TiAlN₂(110) (P4/mmm) [rock salt (100)]/Cu₂GeS₃(010) (Cc) Schottky contact
functional: ML-r2SCAN+rVV10 with HSE06 band edges
remark: this method failed a lab check
barrier height Φ_Bn: 0.5 eV

P-6m2 WC(11-20) on F-43m ZnS(100)
functional: ML-r2SCAN+rVV10 with HSE06 band edges
remark: this method failed a lab check
barrier height Φ_Bn: 1.7 eV

ScPd₃(111) (Pm3̄m)/ZrSe₂(0001) (P3̄m1) Schottky contact
functional: ML-r2SCAN+rVV10 with HSE06 band edges
remark: this method failed a lab check
barrier height Φ_Bn: 0.1 eV

YB₂(112̄0) (P6/mmm)/BeS(110) (F4̄3m) Schottky contact
functional: ML-r2SCAN+rVV10 with HSE06 band edges
remark: this method failed a lab check
barrier height Φ_Bn: 1.4 eV

YB₂(112̄0) (P6/mmm)/PbZrO₃(001) (Pbam) Schottky contact
functional: ML-r2SCAN+rVV10 with HSE06 band edges
remark: this method failed a lab check
barrier height Φ_Bn: 0.5 eV

SrSn(111) (Cmcm)/CaGeF₆(112̄0) (R3̄) Schottky contact, coincidence cell 3
functional: ML-r2SCAN+rVV10 with HSE06 band edges
remark: this method failed a lab check
barrier height Φ_Bn: 0.9 eV

HfRu(100) (Pm3̄m)/Ca₃VN₃(010) (Cmcm) Schottky contact, coincidence cell 2
functional: ML-r2SCAN+rVV10 with HSE06 band edges
remark: this method failed a lab check
barrier height Φ_Bn: 0.6 eV

TiAl(101) (P4/mmm)/BN(0001) (P6₃/mmc) Schottky contact
functional: ML-r2SCAN+rVV10 with HSE06 band edges
remark: this method failed a lab check
barrier height Φ_Bn: 2.5 eV

AuSn₄(010) (Ccce)/NaBiO₃(0001) (R3̄) Schottky contact
functional: ML-r2SCAN+rVV10 with HSE06 band edges
remark: this method failed a lab check
barrier height Φ_Bn: -0.6 eV

ScPd₃(110) (Pm3̄m)/K₂Se₃(110) (Cmc2₁) Schottky contact, coincidence cell 2
functional: ML-r2SCAN+rVV10 with HSE06 band edges
remark: this method failed a lab check
barrier height Φ_Bn: 0.8 eV

Pnma Ru4Si3(001) on R3c Ag3AsS3(11-20)
functional: ML-r2SCAN+rVV10 with HSE06 band edges
remark: this method failed a lab check
barrier height Φ_Bn: 1.2 eV

LaPt₂(110) (Fd3̄m)/Te(101̄0) (P3₁21) Schottky contact, coincidence cell 2
functional: ML-r2SCAN+rVV10 with HSE06 band edges
remark: this method failed a lab check
barrier height Φ_Bn: 0.3 eV